Crystal & Space group & Theory & ħω_p [eV] \\
\hline
YNi$_{4}$Zn$_{8}$ & R3 & ML-r²SCAN & 4.02 \\
Ba7Ag & Fm-3m & ML-r²SCAN & 1.80 \\
LaMnAuGe$_{2}$ & I-4m2 & ML-r²SCAN & 3.30 \\
La$_{5}$Ni$_{17}$Ge$_{8}$ & Amm2 & ML-r²SCAN & 1.91 \\
Zr2AlSn2Rh3 & P-1 & ML-r²SCAN & 2.43 \\
Y$_{2}$Cu$_{2}$Sn$_{3}$ & C2/m & ML-r²SCAN & 3.55 \\
Sc$_{4}$ZnSSe$_{2}$ & P-3m1 & ML-r²SCAN & 2.75 \\
Y$_{3}$Zr & P-6m2 & ML-r²SCAN & 2.44 \\
Rh$_{9}$Pt$_{2}$Cu & P4/mmm & ML-r²SCAN & 5.83 \\
Mg$_{2}$TiIr$_{3}$ & Cmmm & ML-r²SCAN & 5.51 \\
CaPd$_{2}$In & Pna2$_{1}$ & ML-r²SCAN & 4.17 \\
Sr$_{2}$PdIn$_{2}$ & C2/c & ML-r²SCAN & 2.81 \\
MnPdIr2 & P4/mmm & ML-r²SCAN & 5.39 \\
SrMg$_{4}$Sn$_{3}$ & P4/mmm & ML-r²SCAN & 1.53 \\
Mn$_{5}$Pd$_{4}$Pt & Pmmm & ML-r²SCAN & 2.63 \\
Sr$_{2}$CoCu$_{3}$Ge$_{4}$ & P-4m2 & ML-r²SCAN & 3.74 \\
Sr$_{2}$Mg$_{2}$Zn$_{3}$Sn$_{9}$ & Cmm2 & ML-r²SCAN & 3.88 \\
AlCr$_{3}$Ni$_{12}$ & P4/mmm & ML-r²SCAN & 3.13 \\
Au$_{8}$Ag$_{2}$Al$_{3}$ & Cmmm & ML-r²SCAN & 6.35 \\
In$_{2}$Ni$_{2}$Ir$_{2}$ZnGa & P-4m2 & ML-r²SCAN & 5.39 \\
In$_{4}$SiS$_{2}$Se & R-3 & ML-r2SCAN+rVV10 & 3.00 \\
ZrV$_{3}$Ir$_{6}$Rh$_{6}$ & Pmmm & ML-r²SCAN & 4.64 \\
ZrRhIr$_{2}$ & P4/mmm & ML-r²SCAN & 6.26 \\
Si3Os2Ru4W3 & P2/m & ML-r²SCAN & 4.01 \\
ordered Hf$_{0.5}$Ti$_{0.5}$Mo$_{2}$ & F-43m & ML-r²SCAN & 5.04 \\
Cr$_{3}$CoN & Cmcm & ML-r²SCAN & 1.76 \\
La$_{3}$ZrMg$_{2}$ & P4/mmm & ML-r²SCAN & 2.94 \\
LaIr2Zn5 & Immm & ML-r²SCAN & 4.48 \\
Tb$_{6}$Hf$_{4}$B$_{6}$Pt$_{6}$Pb$_{5}$ & P-6m2 & ML-r²SCAN & 2.79 \\
Ti4FeNi & F-43m & ML-r²SCAN & 1.44 \\
Y7Ga4CuPt8 & R-3m & ML-r²SCAN & 3.16 \\
La$_{6}$AuIr$_{2}$Rh & P6mm & ML-r²SCAN & 2.06 \\